Learned estimates of DFT results for materials that may not exist (not calculations).

ML-r2SCAN+rVV10, against HSE06's band edges predicts that Ni$_{i}$ in HgCd$_3$S$_4$ (P-43m) has a depth of the deepest CTL from the closest band edge of 0.55 eV.